Estimates, from a fitted model

ML-estimated ΔH_f [eV/atom]:
NdO₂₈SiSr₂Y₁₅ is -3.8
Br₄Pd is -0.26
AlEu is -0.41
Li4H10ClO is -0.66
Hf₅N₂ is -1.2
Fe₃Rh is -0.08
LiH₂ is -0.28
LiNiI3 is -0.70
BrHoO (P4/nmm) is -3.3
YbAl₁.₇₃Co₃.₂₇ is -0.39
Ca₀.₂₃Fe₀.₇₇O is -1.9
Cs₈GeS₆ is -1.3
Zr2Si5O14 is -3.3
W₂Sn is 0.22
ClNd₃O₄ is -3.6
Au₀.₈₃Pd₀.₁₇ is -0.06
LiAgO is -1.1
Ce₇S₁₂ is -2.3
La2Sn10O23 is -2.2
HgAs₂ is 0.02
YBiSF₄ is -3.0
As0.18P0.82 is -0.04
I2O7 is -0.14
P2N is -0.04